ML-r2SCAN+rVV10 gives the point defect V_Se⁰ in Ag₂BeSiSe₄ (I4̄) (under selenium-rich conditions) a formation energy without structural relaxation of 3.73 eV.
ML-r2SCAN+rVV10 predicts that the point defect V_Gd⁰ in NaGdGe₃₈Se₈S₃₂ (P1̄) (under gadolinium-rich conditions) has a formation energy without structural relaxation of 6.9 eV.